Estimates, from a fitted model

Columns: ML-estimated atomic volume [Å³/atom]; ML-estimated enthalpy of formation from the elements [eV/at.]; ML-estimated polycrystalline shear modulus [GPa]; ML-estimated Debye temperature [K]
CsP₆Br₄O₂, 27.3, -0.8, 7.3, 160
LiSmTiO4, 11.78, -3.3, 67, 512
HfF₂, 12.95, -3.1, 48.2, 313
Mg₀.₁Zn₀.₉InGaSe₄, 25.5, -0.77, 21.8, 231
H₂Hg₂Mg₂O₁₁S₂, 11.62, -1.6, 29.0, 326
GaH₅C₅IO₂F, 13.76, -0.55, 5.8, 203
SnC₄N₆, 16.12, 0.39, 11.4, 268
CrI₃O₉ (P6₃), 14.58, -0.67, 23.8, 273
AgYGeO₄, 14.12, -2.3, 34.1, 340
Zr₂Sn₄Pd₃, 20.8, -0.77, 50, 303
KH₃C₃N₃FO₃, 11.21, -0.9, 10.8, 322
Na₃Se₂ (P4₂/mnm), 24.9, -1.1, 13.6, 250
BiSW, 22.4, -0.28, 25.0, 166
CoH₄C₅Se₅N₂, 16.83, 0.15, 7.7, 193
AgFe2Br5, 26.8, -0.72, 8.0, 138
ScHf₄BN₄, 12.05, -1.8, 169, 497